ML-HSE06 predicts that the point defect Pm_Cd in AgCuCdSiSe4 (I-4, no. 82) (remark: further charges may be stable; 4f levels left out) has a transition level above valence band (+1/0) of 1.4 eV. ML-r2SCAN with HSE06 band edges predicts that the point defect Zr_Y in yttrium metaborate (YB3O6) (Ibam, no. 72) (remark: further charges may be stable) has a transition level above valence band (+1/0) of 4.4 eV. ML-DD-RSH-CAM gives the point defect V_Ba in BaSi(PO4)2 (C2/m, no. 12) (remark: further charges may be stable) a transition level above valence band (+1/0) of 1.3 eV. ML-HSE06 gives the point defect Ir_i in IrSiO4 (I4_1/amd, no. 141) (remark: further charges may be stable) a transition level above valence band (+1/0) of 1.4 eV. ML-HSE06 gives the point defect Se_Sb in CsSbH2Cl8 (P-1, no. 2) (remark: further charges may be stable) a transition level above valence band (+1/0) of 1.3 eV. ML-HSE06 predicts that the point defect S_F in potassium tetrafluoroaluminate (KAlF4) (P4/mbm, no. 127) (remark: further charges may be stable) has a transition level above valence band (+1/0) of 3.4 eV. ML-r2SCAN with HSE06 band edges gives the point defect V_Ba in barium fluorochloride (BaClF) (P4/nmm, no. 129) (remark: further charges may be stable) a transition level above valence band (+1/0) of 0.9 eV. ML-HSE06 predicts that the point defect N_O in SrCa5O6 (C2/m, no. 12) (remark: further charges may be stable) has a transition level above valence band (+1/0) of 1.1 eV. ML-HSE06 gives interstitial Se in K2TeSe2 (I41md) (remark: further charges may be stable) a transition level above valence band (+1/0) of 0.3 eV. ML-r2SCAN with HSE06 band edges gives the point defect Li_Cd in MgCdZnS3 (Cc, no. 9) (remark: further charges may be stable) a transition level above valence band (+1/0) of 0.4 eV. ML-r2SCAN with HSE06 band edges predicts that F on O's site in Na2Mo2O7 (P-1) (remark: further charges may be stable) has a transition level above valence band (+1/0) of 3.4 eV. ML-HSE06 predicts that the point defect S_Au in Li3AuS2 (Ibam, no. 72) (remark: further charges may be stable) has a transition level above valence band (+1/0) of 0.7 eV. ML-DD-RSH-CAM gives the point defect F_As in SbAsSe4 (Cm, no. 8) (remark: further charges may be stable) a transition level above valence band (+1/0) of 0.2 eV. ML-DD-RSH-CAM predicts that the point defect V_O in Ra2CePtO6 (Fm-3m, no. 225) (remark: further charges may be stable) has a transition level above valence band (+1/0) of 2.2 eV. ML-HSE06 predicts that N on Si's site in Si2(CN2)N2 (Aea2) (remark: further charges may be stable) has a transition level above valence band (+1/0) of 1.6 eV. ML-r2SCAN+rVV10 with HSE06 band edges predicts that Se on Ga's site in SrGa2Se4 (Fddd) (remark: further charges may be stable) has a transition level above valence band (+1/0) of 1.1 eV. ML-HSE06 gives interstitial H in In3AlN4 (Cm) (remark: further charges may be stable) a transition level above valence band (+1/0) of 1.4 eV. ML-HSE06 gives Ni on In's site in BaIn2O4 (P21/m) (remark: further charges may be stable) a transition level above valence band (+1/0) of 0.9 eV. ML-r2SCAN with HSE06 band edges gives the point defect P_Si in chromium disilicide (CrSi2) (P6_222, no. 180) (remark: further charges may be stable) a transition level above valence band (+1/0) of 1.1 eV. ML-r2SCAN with HSE06 band edges predicts that the point defect V_N in Mg2N24C (P-4n2, no. 118) (remark: further charges may be stable) has a transition level above valence band (+1/0) of 3.2 eV. ML-HSE06 gives interstitial As in In3AlAs4 (Cm) (remark: further charges may be stable) a transition level above valence band (+1/0) of 0.6 eV. ML-r2SCAN with HSE06 band edges gives the point defect V_O in SrAl2(Nb2O7)2 (P-1, no. 2) (remark: further charges may be stable) a transition level above valence band (+1/0) of 4.3 eV. ML-DD-RSH-CAM predicts that N on O's site in MgSn(BO3)2 (R-3) (remark: further charges may be stable) has a transition level above valence band (+1/0) of 2.9 eV. ML-HSE06 predicts that the point defect Cl_Se in Cs4Li3Ce2AgSe8 (Cmme, no. 67) (remark: further charges may be stable) has a transition level above valence band (+1/0) of 1.2 eV. ML-r2SCAN+rVV10 with HSE06 band edges predicts that the point defect P_Si in ordered SiSe1.5S0.5 (Cm, no. 8) (remark: further charges may be stable) has a transition level above valence band (+1/0) of 1.5 eV. ML-DD-RSH-CAM predicts that interstitial H in HgCd3S4 (P-43m) (remark: further charges may be stable) has a transition level above valence band (+1/0) of 2.1 eV. ML-HSE06 gives the point defect Fe_Zn in MgZn2S3 (Imm2, no. 44) (remark: further charges may be stable) a transition level above valence band (+1/0) of 0.8 eV. ML-r2SCAN+rVV10 with HSE06 band edges gives the point defect S_F in BaAs2F12 (P-1, no. 2) (remark: further charges may be stable) a transition level above valence band (+1/0) of 3.7 eV. ML-HSE06 predicts that the point defect C_N in Mg4ZrN4 (P-1, no. 2) (remark: further charges may be stable) has a transition level above valence band (+1/0) of 0.6 eV. ML-r2SCAN with HSE06 band edges predicts that the point defect Br_O in Sr2DyNbO6 (P2_1/c, no. 14) (remark: further charges may be stable; 4f levels left out) has a transition level above valence band (+1/0) of 4.3 eV. ML-r2SCAN with HSE06 band edges gives the point defect Ti_Sc in scandium(III) selenide (Sc2Se3) (C2/m, no. 12) (remark: further charges may be stable) a transition level above valence band (+1/0) of 0.9 eV. ML-HSE06 gives the point defect Ge_As in ScAsS3 (Pnma, no. 62) (remark: further charges may be stable) a transition level above valence band (+1/0) of 0.3 eV.